Learned estimates of DFT results (not first-principles results).

[ML-r²SCAN] TiN on GaN(10-10): interface energy = 1.69 J/m²
[ML-r²SCAN] Nb3Ge on AlAs(110): interface energy = 0.88 J/m²
[ML-r²SCAN] HfRh3 on O-terminated diamond(001): interface energy = -2.69 J/m²
[ML-r²SCAN] ScSb on GaAs(001): interface energy = 0.30 J/m²
[ML-r²SCAN] TaRu on Si(110), with segregated Sb: interface energy = 0.21 J/m²
[ML-r²SCAN] ErGa3 on AlGaN2(000-1): interface energy = 0.83 J/m²
[ML-r²SCAN] Tm/CdZnTe2(001) metal-semiconductor junction: interface energy = -1.80 J/m²
[ML-r²SCAN] Gd3Si5/diamond(110) metal-semiconductor junction: interface energy = 3.71 J/m²
[ML-r²SCAN] Pb/GaAs(100) metal-semiconductor junction: interface energy = 0.59 J/m²
[ML-r²SCAN] MgCu2/In2AsP(110) metal-semiconductor junction: interface energy = 0.43 J/m²
[ML-r²SCAN] Sc5Sn3/AlSb(110) metal-semiconductor junction: interface energy = 0.07 J/m²
[ML-r²SCAN] Ti3SiC2/4H-SiC(0001) metal-semiconductor junction: interface energy = 0.41 J/m²